Surrogate-model predictions for materials that may not exist (not simulated directly).

[ML-r2SCAN] Sc4RuZn3 [P4/mmm]: g(E_F) = 0.645 per eV per atom
[ML-r2SCAN] Y2Ti4P3IrPd [Pm]: g(E_F) = 0.601 per eV per atom
[ML-r2SCAN] Hf2ZrIn4 [I4/mmm]: g(E_F) = 0.549 per eV per atom
[ML-r2SCAN] Ba6Au2C [P21/c]: g(E_F) = 0.82 per eV per atom
[ML-r2SCAN] BaLa2ZrRu [P4/mmm]: g(E_F) = 1.01 per eV per atom
[ML-r2SCAN] Mg2TiAl [Fm-3m]: g(E_F) = 0.393 per eV per atom
[ML-r2SCAN] Sc2MgPd5B2 [P4/mbm]: g(E_F) = 0.443 per eV per atom
[ML-r2SCAN] Zr3Tc2Ga3 [Cmcm]: g(E_F) = 0.515 per eV per atom
[ML-r2SCAN] PrAg2Ga9 [P6/mmm]: g(E_F) = 0.361 per eV per atom
[ML-r2SCAN] V8Ga [Fmmm]: g(E_F) = 1.00 per eV per atom
[ML-r2SCAN] ScZrC [P21/c]: g(E_F) = 0.613 per eV per atom
[ML-r2SCAN] MgZn6Ga2 [Immm]: g(E_F) = 0.293 per eV per atom
[ML-r2SCAN] NiCuAl [Cm]: g(E_F) = 0.367 per eV per atom
[ML-r2SCAN] LaPdPtAs [P4/nmm]: g(E_F) = 0.374 per eV per atom
[ML-r2SCAN] VTaCu [Cm]: g(E_F) = 0.78 per eV per atom
[ML-r2SCAN] LaPd2Si [Pnma]: g(E_F) = 0.386 per eV per atom
[ML-r2SCAN] Sr2ZnCuAu [I41/amd]: g(E_F) = 0.528 per eV per atom
[ML-r2SCAN] NbFe5Ge [P4/mmm]: g(E_F) = 0.543 per eV per atom
[ML-r2SCAN] Ca4O3 [Pmm2]: g(E_F) = 0.118 per eV per atom
[ML-r2SCAN] Cu3TeS [P-1]: g(E_F) = 0.432 per eV per atom
[ML-r2SCAN] MgIr3Ru3P4 [P-6m2]: g(E_F) = 0.411 per eV per atom
[ML-r2SCAN] CrV4O8 [F-43m]: g(E_F) = 0.327 per eV per atom
[ML-r2SCAN] TiNbPd [P-3m1]: g(E_F) = 0.81 per eV per atom
[ML-r2SCAN+rVV10] Y5Mn2IrPt3 [I4mm]: g(E_F) = 0.596 per eV per atom
[ML-r2SCAN] FrIrAl3 [P-31m]: g(E_F) = 0.347 per eV per atom
[ML-r2SCAN] Er3Cu4Sn4 [C2/m]: g(E_F) = 0.197 per eV per atom
[ML-r2SCAN] Sc2Fe17C3 [R-3m]: g(E_F) = 0.522 per eV per atom
[ML-r2SCAN] La2Rh4AlZn3 [P-4m2]: g(E_F) = 0.399 per eV per atom
[ML-r2SCAN] CaZrAs2 [P321]: g(E_F) = 0.119 per eV per atom
[ML-r2SCAN] Zr4Au2C3 [Cmm2]: g(E_F) = 0.405 per eV per atom
[ML-r2SCAN] Y3Fe4As4 [Pm]: g(E_F) = 0.291 per eV per atom
[ML-r2SCAN] GeRh4B [I-43m]: g(E_F) = 0.77 per eV per atom